# Approximate values from a learned model for known or invented materials (not simulated directly)

- TiGe2N4 in #148, (01-12) surface plane: ML-r²SCAN γ_surf 1.7 J/m²
- ZrAu2Zn6 in #12, (20-1) surface plane: ML-r²SCAN WF 4.4 eV
- BeS(110) (F-43m)/ZrO2(100) (P42/nmc) junction: ML-r2SCAN+rVV10 with HSE06 band edges hole barrier from the film into the substrate 2.3 eV
- ZrAs2 in #140: ML-r2SCAN+rVV10 G-modulus 74 GPa
- BaNiCuSi in #187: ML-r²SCAN heat of formation -0.4 eV/atom
- LaGa0.25Al0.75O3/La0.5Bi0.5Ga0.25Sc0.75O3 heterojunction, strained to LaScO3 (001): an ML model of a dielectric-dependent hybrid + spin-orbit coupling (remark: this method failed a lab check) electron barrier from the first layer into the second layer -0.8 eV
- Gd3MgZn2O7 in C2/c: ML-r²SCAN clamped-ion dielectric permittivity ε(∞) 5.3
- MgAlSiN3 in Cc, neutral N vacancy, N-rich: ML-r²SCAN E_f 5.7 eV
- Sn7Ge3O19 in #8: ML-r²SCAN static dielectric constant ε0 14
- MnCo2 in #227, neutral Mn vacancy defect (Vac_Mn), Mn-rich: ML-r²SCAN E_f 2.2 eV
- Au(001) in contact with BaO(001): ML-r2SCAN+rVV10 (remark: this method failed a lab check) work of separation 0.9 J/m²
- Al2GaAs3 in I-4m2: ML-r²SCAN heat of formation -0.6 eV/atom
- ordered Cs1.5Li0.5HfS3 in #12: ML-r²SCAN average electron effective mass 0.7 m_0
- Na2LiSi2Ge6P9 in #4: ML-r2SCAN+rVV10 average electron effective mass 0.6 m_0
- SnNb2F11 in Ibam: ML-vdW-DF3-opt2 predicted band gap 0.0 eV
- InSb in #216, (110) surface plane: ML-r²SCAN IP 4.7 eV